Estimated by a model fitted to DFT

Calculations on Im-3m Fe(110) on Cmce KO(111) with ML-predicted r2SCAN+rVV10 (remark: this method failed a lab check: work of separation) yield a work of separation (WoS) of 0.52 J/m^2.
Calculations on the orthorhombic SrCaGe(001)/tetragonal SnO2(100) interface with ML-predicted r2SCAN+rVV10 yield a work of separation (WoS) of 1.91 J/m^2.
Calculations on Pnma MgB4(001) on P63mc BeO(10-10) with ML-predicted r2SCAN+rVV10 yield a work of separation (WoS) of 1.38 J/m^2.
Calculations on the tetragonal Ag2ZnSnS4(001)/orthorhombic Cs2S(100) interface with ML-predicted r2SCAN+rVV10 yield a work of separation (WoS) of 0.8 J/m^2.
Calculations on the cubic HfN(100)/tetragonal Sr4P2O(001) interface with ML-predicted r2SCAN+rVV10 (remark: this method failed a lab check: work of separation) yield a work of separation (WoS) of 0.82 J/m^2.
Calculations on Im-3m Ir3Ge7(100) on P-6m2 LiPd(10-10) with ML-predicted r2SCAN+rVV10 yield a work of separation (WoS) of 3.01 J/m^2.
Calculations on the cubic YSe(100)/cubic TbN(100) interface with ML-predicted r2SCAN+rVV10 (remark: this method failed a lab check: work of separation) yield a work of separation (WoS) of 1.15 J/m^2.
Calculations on the tetragonal AgLaOS(102)/cubic KCl(100) interface with ML-predicted r2SCAN+rVV10 yield a work of separation (WoS) of 0.39 J/m^2.
Calculations on the orthorhombic ScGe2(021)/cubic CoGa(110) interface with ML-predicted r2SCAN+rVV10 yield a work of separation (WoS) of 2.49 J/m^2.
With ML-predicted r2SCAN+rVV10, we obtain for Ir(001) on Si-ended Mo3Si(110) (A15 structure) (remark: this method has passed no lab check, and failed one on pairs that react) an interfacial cleavage energy of 5.15 J/m^2.
Calculations on Pm-3m YZn(100) on R-3m CsICl2(10-11) with ML-predicted r2SCAN+rVV10 (remark: this method failed a lab check: work of separation) yield a work of separation (WoS) of 2.57 J/m^2.
Calculations on the tetragonal TiGa3(001)/hexagonal LaCu2(0001) interface with ML-predicted r2SCAN+rVV10 yield a work of separation (WoS) of 2.7 J/m^2.
Calculations on the rhombohedral RhF3(01-12)/hexagonal BN(0001) interface with ML-predicted r2SCAN+rVV10 yield a work of separation (WoS) of 0.4 J/m^2.
Calculations on the cubic Ag(110)/rhombohedral Ni3S2(01-12) interface with ML-predicted r2SCAN+rVV10 yield a work of separation (WoS) of 2.36 J/m^2.
With ML-predicted r2SCAN+rVV10, we obtain for the cubic RhSi(100)/tetragonal CuAl2(101) interface a work of separation (WoS) of 2.77 J/m^2.
Calculations on the orthorhombic SrZnO2(001)/cubic CdF2(111) interface with ML-predicted r2SCAN+rVV10 yield a work of separation (WoS) of 1.82 J/m^2.